Source of all values: a machine-learned model estimating the named method's output, not calculations or measurements. Some random noise has been added.

Property: interstitial-to-cluster binding energy; system: aluminum at an interstitial site trapped by a vacant site bordered by four Mg in substitutional positions in diamond-cubic Ge (remark: all defects neutral); ML-HSE value: 3.57 eV.
For a Be substitutional on Si adjacent to a Ru substitutional on Ge (Be_Si–Ru_Ge) in zinc blende Si0.5Ge0.5 (F-43m, #216, an ordered alloy), the ML-HSE binding energy of the complex for neutral pair from neutral constituents (energy cost of separating the pair) is 0.9 eV.
In this work, the relaxed work of adhesion for the TiAl(101)-on-CaZrO$_3$(001) interface carrying sulfur impurities at 9.8e14 cm⁻² (remark: not checked against measurements) at the ML-r²SCAN level is 0.76 J/m².
System: a single aluminum atom replacing Si at the interface that Si(110) forms with Pd$_2$Ga (remark: an idealized interface); functional: ML-r²SCAN; solute segregation energy (energy with the dopant at its preferred interface site less that with it in the semiconductor): -1.3 eV.
Based on ML-HSE, the binding energy of the complex (neutral defects, > 0 is attractive) for Cd$_{\mathrm{Si}}$-Al$_{\mathrm{Si}}$ in alpha-quartz silica (P3$_{2}$21) is estimated at about 0.80 eV.
Based on ML-HSE, the binding energy (positive if they attract) (between neutral defects) for the selenium-silicon pair (Se_{As}–Si_{As}) in cubic BAs is estimated at 1.5 eV.
The short answer is that the ML-r²SCAN interface segregation energy (lowest-energy interface site minus semiconductor bulk site) for the N_Ge substitutional defect at the interface of Ge(001) with an overlayer of a-Lu$_{0.8}$Nb$_{0.2}$O$_{1.7}$ (remark: an idealized interface; a learned potential made the glass) is -0.5 eV.
According to ML-r²SCAN+rVV10, the work of separation for an interface holding 11.4 phosphorus atoms per square nanometre between Cr(110) and TaN-ended ε-TaN-structured TaN(11$\bar{2}$1) (remark: this method has passed no lab check, and failed one on pairs that react) equals about 1.9 J/m².
As for a vanadium substitutional on Cd complexed with a vanadium interstitial in cadmium telluride (CdTe), the binding energy of the complex (positive if bound) for neutral pair from neutral constituents with ML-HSE comes out at 2.4 eV.
At the ML-HSE level, the binding energy (positive if they attract) (between neutral defects) for Cl on the Se site next to Ru at an interstitial site in 2H-WSe2 is -0.1 eV.
